Estimated by a model fitted to DFT

estimated r²SCAN+rVV10 predicts that Pb(001) on Ti-ended Ti2SnC(0001) (211 MAX structure) (remark: this method has passed no lab check, and failed one on pairs that react) has a work of interfacial separation per unit area of 2.52 J m-2.
estimated r²SCAN+rVV10 predicts that hexagonal Zn (0001)/hexagonal Nb3S4 (10-10) has an interface separation energy of 1.42 J m-2.
estimated r²SCAN+rVV10 gives Pnnm Pd2B(110) on R-3m TlBiS2(0001) (remark: this method failed a lab check: work of separation) an interface separation energy of 0.97 J m-2.
estimated r²SCAN+rVV10 gives bcc Cs (100)/hexagonal AuSn (10-11) an interface separation energy of 1.1 J m-2.
estimated r²SCAN+rVV10 predicts that TiO2 (100) (P42/mnm)/rhombohedral RbNdSe2 (10-14) has an interface separation energy of 0.69 J m-2.
estimated r²SCAN+rVV10 predicts that cubic ScPtSb (110)/cubic MgSe2 (110) has an interface separation energy of 1.77 J m-2.
estimated r²SCAN+rVV10 gives rhombohedral NaLuS2 (10-14)/cubic Si (110) an interface separation energy of 0.81 J m-2.
estimated r²SCAN+rVV10 gives cubic LaMg (100)/hexagonal Ru (0001) an interface separation energy of 3.34 J m-2.
estimated r²SCAN+rVV10 predicts that fcc Ac (100)/fcc Pt (111) has an interface separation energy of 4.08 J m-2.
estimated r²SCAN+rVV10 predicts that tetragonal Bi2O2Se (101)/cubic BaSnO3 (110) has an interface separation energy of 0.59 J m-2.
estimated r²SCAN+rVV10 gives trigonal Zr5Te6 (11-20)/hexagonal PdTe (0001) an interface separation energy of 1.98 J m-2.
estimated r²SCAN+rVV10 gives Cmc21 K2S3(010) on R-3 BaSnF6(10-10) an interface separation energy of 0.56 J m-2.
estimated r²SCAN+rVV10 gives hexagonal Ti (0001)/tetragonal AgAlS2 (101) (remark: this method failed a lab check: work of separation) an interface separation energy of 2.57 J m-2.
estimated r²SCAN+rVV10 predicts that tetragonal Ti3Ge (110)/antiperovskite Sr3BiN (110) (remark: this method failed a lab check: work of separation) has an interface separation energy of 1.5 J m-2.
estimated r²SCAN+rVV10 predicts that monoclinic Ir4Si5 (100)/trigonal PtS2 (0001) (remark: this method failed a lab check: work of separation) has an interface separation energy of 1.27 J m-2.
estimated r²SCAN+rVV10 gives antifluorite Rh2P (100)/cubic GaAs (100) (remark: this method failed a lab check: work of separation) an interface separation energy of 3.69 J m-2.
estimated r²SCAN+rVV10 gives bcc Mo (110)/cubic BaF2 (110) (remark: this method failed a lab check: work of separation) an interface separation energy of 0.63 J m-2.
estimated r²SCAN+rVV10 gives cubic TmAu (111)/hexagonal NiSb (0001) an interface separation energy of 2.94 J m-2.
estimated r²SCAN+rVV10 predicts that Fm-3m Rh(100) on I4/mmm Sr2TiO4(001) (remark: this method failed a lab check: work of separation) has an interface separation energy of 1.37 J m-2.
estimated r²SCAN+rVV10 predicts that the Ba (110)/Sc-terminated ScB2 (0001) interface (remark: this method has passed no lab check, and failed one on pairs that react) has a work of interfacial separation per unit area of 1.39 J m-2.
estimated r²SCAN+rVV10 predicts that cubic AuZn (110)/tetragonal BaO2 (110) (remark: this method failed a lab check: work of separation) has an interface separation energy of 0.88 J m-2.
estimated r²SCAN+rVV10 predicts that cubic Cu3Au (111)/rhombohedral NaNO3 (0001) (remark: this method failed a lab check: work of separation) has an interface separation energy of 0.39 J m-2.
estimated r²SCAN+rVV10 gives L12 NbRh3 (100)/orthorhombic perovskite SrRuO3 (010) an interface separation energy of 4.6 J m-2.
estimated r²SCAN+rVV10 predicts that cubic TmMg (110)/tetragonal NbAs (103) has an interface separation energy of 2.67 J m-2.